Values estimated by a neural network for possibly hypothetical materials (not calculations)

ZnAlGeN3 [Pna21], (100) surface by ML-r2SCAN => VBM depth below vacuum 5.66 eV
Mg2MoO5 [P21/m, monoclinic] by ML-r2SCAN => ΔHf -2.54 eV atom⁻¹
Ba3In2P4 [C2/c, monoclinic], In-on-P antisite by ML-HSE06 (remark: further charges may be stable) => (+/0) defect level above the top of the valence band 0.49 eV
monolayer GaTe/NbSe2 interface by ML-r2SCAN+rVV10 => Wad (unrelaxed) 0.26 J/m^2
(110) IrBeP surface [F-43m, cubic] by an ML model of the study of adsorption in HSE06 (starting from r2SCAN's structures) => Ead of Cl using HSE06 -1.19 eV
Cu(111) on Sr-ended SrSnO3(010) (orthorhombic perovskite structure) by ML-r2SCAN+rVV10 with HSE06 band edges => Ec − EF at the interface 0.63 eV
SrS [Fm-3m, cubic], substitutional P on the S site by ML-DD-RSH-CAM (remark: further charges may be stable) => (0/-) defect level above the top of the valence band 2.16 eV
Pd5TiGe [P4/mmm, tetragonal] by ML-r2SCAN => shear modulus 72 GPa
Ac2Be2O5 [C2/c, monoclinic] by ML-r2SCAN => CBM effective mass 0.73 m0
monolayer GeS/Sb(0001) interface by ML-r2SCAN+rVV10 => Wad (unrelaxed) 0.32 J/m^2
Ag2SiO3 [Cmc21], (110) surface by ML-r2SCAN => VBM depth below vacuum 6.03 eV
Ba4Ti3O10 [I4/mmm] by ML-r2SCAN => predicted band-gap energy 2.22 eV
SrPd2Al2 [I4/mmm] by ML-r2SCAN => plasma frequency 5.77 eV
Sr4In3Ge [Amm2] by ML-r2SCAN => ΔHf -0.59 eV atom⁻¹
ZrNiAs2 [Cmce] by ML-r2SCAN => plasma frequency 3.41 eV
Y3Sc4Se8 [C2/m] by ML-r2SCAN => ΔHf -1.99 eV atom⁻¹
(0001) SrB2O4 surface [P63/mcm, hexagonal] by ML-r2SCAN => VBM depth below vacuum 5.44 eV
amorphous Si0.6Al0.4O1.71Br0.19 on GaN by ML-r2SCAN with hybrid band edges (remark: a learned potential made the glass; this method failed a lab check) => CBO (Si0.6Al0.4O1.71Br0.19 minus GaN) 3.64 eV
Ba2Zr3O8 [C2/m, monoclinic], neutral missing O atom, O-rich by ML-r2SCAN => E_form 6.75 eV
tetragonal Mn2Au(001)/monoclinic Al2Ge2O7(100) by ML-r2SCAN+rVV10 (remark: this method failed a lab check) => work of separation per unit area 1.81 J/m^2
MnP4 [Cc], C on P's site, in the growth that favours it most by ML-r2SCAN with HSE06 band edges (remark: further charges may be stable) => defect formation energy E^f for a mid-gap Fermi level 1.96 eV
CaLaAuC [Pmm2] by ML-r2SCAN => ΔHf -0.47 eV atom⁻¹
amorphous Ge33Si11Te47Se9 by an ML model of a learned potential => mass density (ρ) 4.85 g/cm3
stack with a mixed oxide of neodymium (75%) and samarium (25%) between amorphous SiO2 and amorphous HfO2 by ML-r2SCAN (remark: a learned potential made the glass; this method failed a lab check; the HfO2 is largely crystalline) => threshold-voltage change (ΔVTH) -0.562 V